Surrogate-model predictions for real and hypothetical materials

Crystal; Space group; Case; Method; Remark; Result
C22H18CdN8O8; P-1, no. 2; -; ML-r2SCAN; -; electron band mass 10 m₀
Ba2SrBi3N3O15; Cm, no. 8; -; ML-r2SCAN; -; ε_inf 3.8
La6RhSn2; P-62m; -; ML-r2SCAN; -; plasma frequency 1.9 eV
ordered Sr0.5Ca0.5BeZnN2; Pc, no. 7; -; ML-HSE06; -; predicted band gap 2.8 eV
Zr4Ni6Ir3Pt3; Pmmm, no. 47; -; ML-r2SCAN; -; shear modulus 107 GPa
NbMo3As8; P-6m2, no. 187; -; ML-r²SCAN+rVV10; without LO-TO splitting; highest Γ-point phonon frequency 319 1/cm
Sc3In on 6H-SiC(0001); -; -; ML-r²SCAN with HSE06 band edges; this method failed a lab check; electron barrier height 0.9 eV
ScZrCu2As3; P21/m; -; ML-r2SCAN; -; orientation-averaged linear expansion coefficient α(300 K) 13 ×10⁻⁶ K⁻¹
Cs2CdSnTe4; I-42m, no. 121; at 300 K; ML-r²SCAN+rVV10; -; isotopically pure lattice thermal conductivity 0.9 W m-1 K-1
melt-quenched amorphous Si24As31Se45 (at.%); -; -; ML-r²SCAN+rVV10; a learned potential made the glass; material density 3.7 g cm⁻³
Mn3Fe2Pd2WO11; Pbam, no. 55; -; ML-PBE0; -; predicted band gap 2.5 eV
Hf3MnIr2; Cmmm, no. 65; (010) facet; ML-r2SCAN; -; WF 4.3 eV
AlVRhPt; Pmmm; -; ML-r2SCAN; -; plasma frequency 3.6 eV
CBTS (BaCu2SnS4); P3121, no. 152; O atom occupying a S lattice site, in the growth that favours it most; ML-r²SCAN with HSE06 band edges; further charges may be stable; defect formation energy at mid-gap 0.9 eV
Ca6MgSi2Ag5; Pm, no. 6; -; ML-r2SCAN; -; predicted band gap 0.0 eV
Y4PtTeSe2; P2/m, no. 10; -; ML-r²SCAN+rVV10; -; heat of formation -1.7 eV atom⁻¹
melt-quenched amorphous Hf0.92Zr0.08O0.8N0.8; -; -; ML-r²SCAN with HSE06's shift; "a learned potential made the glass; this method failed a lab check"; predicted E_Tauc 3.2 eV
BaN2P; P-1, no. 2; (1-10) facet; ML-r²SCAN+rVV10; -; surface energy γ 0.7 J/m^2
LaYO3/LaSc0.75In0.25O3 on PrScO3(001); -; -; an ML model of a dielectric-dependent hybrid with spin–orbit coupling; this method failed a lab check; valence band offset ΔEv (positive if lower in LaSc0.75In0.25O3) -0.1 eV
melt-quenched amorphous Sn45Se55 (at.%); -; -; ML-r2SCAN; a learned potential made the glass; total dielectric constant (electronic + ionic) 29
Al16PAs15; Im-3m; (110) surface; ML-r2SCAN; -; ionisation energy 5.2 eV
melt-quenched amorphous Al2O3–MgO–GeO2–Ga2O3 (41.6 mol% Al2O3, 35 mol% MgO, 19 mol% GeO2, 4.4 mol% Ga2O3); -; -; ML-r²SCAN+rVV10; a learned potential made the glass; tensile modulus 131 GPa
Sr2MnAlS5; P1; -; ML-r²SCAN and r²SCAN+rVV10; -; ε_inf 6.1
melt-quenched amorphous Si57N17O6H20 (at.%, density 2.526 g/cm³); -; -; ML-r²SCAN+rVV10; a learned potential made the glass; formation energy per atom -0.4 eV atom⁻¹
melt-quenched amorphous SiO2–SrO–Y2O3 (73.7 mol% SiO2, 21.1 mol% SrO, 5.3 mol% Y2O3); -; -; ML-r2SCAN; a learned potential made the glass; predicted bandgap energy with band tails included 4.5 eV
ZnGa10O16; R3m, no. 160; (11-20) facet, from the bulk band edges; ML-r2SCAN; -; ionisation energy 7.3 eV
LiSrBiS3; P21/m, no. 11; -; ML-HSE06; -; predicted band gap 2.5 eV
CaZr0.5Hf0.5O3/PbSnO3 on NaSbO3(001); -; -; an ML model of a dielectric-dependent hybrid with spin–orbit coupling; this method failed a lab check; conduction band offset ΔEc (positive if lower in CaZr0.5Hf0.5O3) -2.3 eV
melt-quenched amorphous SrO–WO3–Al2O3 (51.4 mol% SrO, 34.3 mol% WO3, 14.3 mol% Al2O3); -; -; ML-r²SCAN+rVV10; a learned potential made the glass; tensile modulus 52 GPa
interface of In0.75Ga0.25As0.5P0.5 with AlAs on In0.375Ga0.625As(001); -; -; ML-HSE06 with spin–orbit coupling; this method failed a lab check; conduction band offset ΔEc (positive if lower in In0.75Ga0.25As0.5P0.5) 0.5 eV
amorphous La34Cu31Hf29Mg6 oxynitride with 40% N; -; -; ML-r²SCAN+rVV10; a learned potential made the glass; formation energy per atom -2.4 eV atom⁻¹
K2NiNbSe4; Fddd; -; ML-HSE06; -; predicted band gap 2.0 eV